These calculated values have been blurred a little, so none is exact

Within approximate HSE06 hybrid DFT, interstitial H in α-Al2O3 (R-3c) is found to have a (1+/1-) defect level below the bottom of the conduction band of 2.67 eV.